Machine-learning estimates for known or invented materials:

(010)-oriented Ga1 Sb2 Ti2 surface (space group C2/m, #12) by ML-r2SCAN+rVV10 -> specific surface energy 1.18 J/m2
(40-1)-oriented O28 Sr10 Te1 Ti10 surface (space group C2, #5) by ML-DFT (r2SCAN) -> specific surface energy 1.17 J/m2